Approximate values from a learned model for real and hypothetical materials (not calculations).

YInSnSe (space group Pbcn) was studied in ML-r2SCAN+rVV10, where its estimated band gap equals 0.00 eV.